crystal	space group	case	theory	remark	result
TiBe₂Dy₂O₇	P4̄2₁m, tetragonal	-	ML-r2SCAN	-	electron effective mass m* 3.9 m_0
TaV on amorphous HfO2	-	-	ML-r2SCAN	a learned potential made the glass	unrelaxed W_sep 3.52 J m-2
Hf2Pd2AlSb	I-42d	C on Sb's site	ML-HSE06	further charges may be stable	(0/-1) CTL above the VBM 0.13 eV
AuSr₂N	R3m, rhombohedral	Au vacancy (V_{Au}) diffusion, ion charge: 3, path: the easiest	ML-r2SCAN on a learned potential's paths	-	E_mig 0.58 eV
RhCuSe₄	P2/m, monoclinic	-	ML-r2SCAN	-	ħω_p 2.81 eV
SrF₂(111) [Fm3̄m]/WSe₂(0001) [P6₃/mmc] interface	-	-	ML-r2SCAN+rVV10	this method failed a lab check	work of separation 0.26 J m-2
TaSnGaO₆	P312, trigonal	temperature: 300	ML-r2SCAN	-	κ_L (avg., isotopically pure, 300 K, r2SCAN-BTE) 11.7 W/(m K)
AgCaCl3	P21	(100) surface	ML-r2SCAN+D4	-	specific surface energy 0.26 J m-2